Estimated by a model fitted to DFT

formula, space group, case, functional, remark, result
monoclinic HfO2, -, complex of the vanadium interstitial and the Hf vacancy, ML-predicted HSE06, -, pair binding energy (positive means attraction) for V_Hf (q = -4) + vanadium_i (q = +1) → (V_Hf-vanadium_i) (q = -3) 3.17 eV
4H-SiC, -, nearest-neighbor pair of a Cr_Si substitution and an Al_Si substitution, surrogate HSE06, shallow levels aren't counted, E(+1/0) − E_VBM 0.29 eV
α-Al2O3, -, Cl_O-Mo_Al complex, surrogate HSE06, -, binding energy evaluated at mid-gap 0.02 eV
"Hf0.5Zr0.5O2 in hafnia's polar orthorhombic form, with Hf and Zr in alternate (001) planes", -, Li on the Zr site next to interstitial O, ML-estimated HSE06, shallow levels aren't counted, E(0/-1) − E_VBM 1.35 eV
Ga2O3, C2/m, "W_Ga–V_Ga pair with charge -2, β-phase", ML-estimated r2SCAN, -, kinetic barrier to long-range diffusion 2.82 eV
rock-salt MgO, -, nearest-neighbour configuration of substitutional Zr on the Mg site and the As-on-Mg substitution, ML-predicted HSE06, shallow levels aren't counted, transition level for +4/+3 relative to the VBM 1.49 eV
wurtzite AlN, -, Ag replacing an Al atom paired with a Hf atom occupying an Al site, ML-HSE06, shallow levels aren't counted, 0/-1 level relative to the VBM 1.72 eV
monoclinic ZrO2, -, Nb replacing a Zr atom beside substitutional C on the Zr sublattice, ML-HSE06, -, "energy lowering upon pairing, C_Zr(-4) + Nb_Zr(-1) → C_Zr–Nb_Zr(-5) -0.02 eV"